# ML estimates for real and hypothetical materials (not calculations)

Within ML-r2SCAN, Zr5AgSn3 [P63/mcm] is found to have an E_f of -0.55 eV/atom.

CoTiSe2 [No. 12] was studied in ML-r2SCAN+rVV10, where its E_f equals -0.86 eV/atom.